Q: What does ML-r2SCAN give for tetragonal Ti10RuSn5 in I422, #97?
A: The bulk modulus is 121 GPa.

Q: What does ML-r2SCAN+rVV10 give for triclinic Mn2Zr3Se8 in P-1, #2?
A: The bulk modulus is 46.8 GPa.

Task: estimate the ML-r2SCAN result for monoclinic Y3Ag2Mg4 in C2/m, #12.
Answer: bulk modulus 51.3 GPa

Q: What does ML-r2SCAN+rVV10 give for hexagonal TiVGe3 in P63/mmc, #194?
A: The bulk modulus is 135 GPa.